Estimates, from a fitted model

For each compound: ML-estimated forbidden gap [eV]; ML-estimated bulk modulus B [GPa]; ML-estimated enthalpy of formation from the elements [eV/atom]; ML-estimated highest Raman-active frequency [cm^-1]
AgLu₂RbSe₄ | 1.85, 49.6, -1.61, 190
K2VAgS0.8Se3.2 | 1.50, 19.4, -0.92, 429
P21 Zn2SWO7 | 4.56, 44.8, -1.82, 1113
Ba₃Te₂MoO₁₀ | 3.36, 49.9, -2.33, 871
Pb₀.₉₈SeSn₀.₀₂ | 0.18, 52, -0.50, 42.1
Cs₂I₂TeBr₂ | 1.84, 9.7, -1.20, 183
Au₂RhSnS₄ | 1.15, 67, -0.34, 378
CuGa₀.₃In₀.₇S₂ | 1.68, 74, -0.65, 361